Predictions of a model fitted to DFT (not simulated directly):

mullite-type Al5BO9 | ML-DFT (r2SCAN) | bulk modulus B: 170 GPa
Sb(0001) coating on OsO2(101) (rutile type) | ML-r²SCAN+rVV10 (remark: this method failed a lab check) | work of separation (WoS): 0.8 J m-2
orthorhombic RuP2(010) grown on rhombohedral Zr3O(0001) | ML-r²SCAN+rVV10 (remark: this method failed a lab check) | work of interfacial separation: 4.2 J m-2
Ag2AlMnS4 (space group P2_1/m, monoclinic) | ML-r²SCAN+rVV10 | shear modulus G: 16 GPa
a-Ge46As22Te32 | ML-r²SCAN+rVV10 (remark: a learned potential made the glass) | energy of formation ΔE_f: 0.1 eV/atom
LiCa4Mo2N7 (space group P2/c) | ML-DFT (r2SCAN) | electron effective mass: 1.4 m_0
Co3Ge6Zr5 (space group P4/nmm, tetragonal) | ML-DFT (r2SCAN) | predicted bandgap energy: 0.0 eV
B3NO3 (space group Pmm2, orthorhombic) | ML-DFT (r2SCAN) | electron effective mass: 0.6 m_0
La2AgSi (space group P21/m) | ML-DFT (r2SCAN) | predicted bandgap energy: 0.0 eV
amorphous Ge26Sb11Se63 | an ML model of a learned potential | volumetric mass density: 4.4 g cm⁻³
MgPd3 (space group Pm-3m, cubic) | ML-DFT (r2SCAN) | bulk modulus B: 143 GPa
CaGeLaSi2 (space group I4mm, tetragonal) | ML-DFT (r2SCAN) | bulk modulus B: 66 GPa
Mg3N4W (space group Pmn2_1, orthorhombic), W on the N site (WN) | ML-r²SCAN with HSE06 band edges (remark: further charges may be stable) | (0/-) thermodynamic transition level above the valence band edge: 3.7 eV
MnTe7Y4(20-1) (space group Cm, monoclinic), from the bulk band edges | ML-hybrid DFT (HSE06) | ionisation energy: 5.3 eV
BiFrO4Si (space group P2_1/m, monoclinic) | ML-DFT (r2SCAN) | hole effective mass m_h*: 5 m_0
Pd(111) on HfO2(001) (baddeleyite structure) | ML-r²SCAN+rVV10 with HSE06 band edges | n-SBH: 2.3 eV
a-Si0.77Al0.23O0.79N0.73 | ML-DFT (r2SCAN) (remark: a learned potential made the glass) | zero-frequency dielectric constant: 7.1
Cl6Cs4Mn (space group R-3, rhombohedral) | ML-r²SCAN+U+rVV10 | predicted bandgap energy: 4.5 eV
ordered Hf0.5Zr0.5O2 (space group Cmmm, orthorhombic), Zr vacancy (VZr) | ML-hybrid DFT (HSE06) (remark: further charges may be stable) | (+/0) thermodynamic transition level above the valence band edge: 0.9 eV
calcium silicon nitride(101) (space group P2_1/c, monoclinic) | an ML model of the study of adsorption in HSE06+D4 (starting from r²SCAN's structures) | energy of adsorption of hydrogen from D4-corrected HSE06: -0.1 eV
MgH2S2O8 (space group I-42m) | ML-DFT (r2SCAN) | bulk modulus B: 43 GPa
CoCrMoRu (space group Pmmm, orthorhombic) | ML-DFT (r2SCAN) | ħω_p: 5.1 eV
CuGeP3Si (space group Cc, monoclinic), In dopant on a Ge site (InGe) | ML-DD-RSH-CAM (remark: further charges may be stable) | (0/-) thermodynamic transition level above the valence band edge: 0.0 eV
IrRu5 (space group Amm2, orthorhombic) | ML-DFT (r2SCAN) | predicted bandgap energy: 0.0 eV